Machine-learning estimates, not calculations

When the complex formed by Te at the C position and La at the C position (Te_C–La_C) in 4H-SiC is calculated with ML-HSE06 (remark: shallow levels aren't counted), the charge-state transition level (+/−) referenced to the VBM is 2.7 eV. We ran estimated HSE06 on the complex formed by an interstitial Co atom and Al at the Hf position (Co_i–Al_Hf) in HfO2 [Pca21] and found that its E_b (energy cost of separating the pair) for Al_Hf (q = -1) + Co_i (q = -1) -> (Al_Hf-Co_i) (q = -2) is 0.45 eV. We ran surrogate HSE06 on the complex formed by an interstitial F atom and Li at the Al position (F_i–Li_Al) in theta-Al2O3 (remark: shallow levels aren't counted) and found that its charge-state transition level (0/−) referenced to the VBM is 1.18 eV. We ran ML-predicted HSE06 on As on N's site next to interstitial Ni in wurtzite AlN [P63mc] (remark: shallow levels aren't counted) and found that its charge-state transition level (4+/3+) referenced to the VBM is 0.06 eV.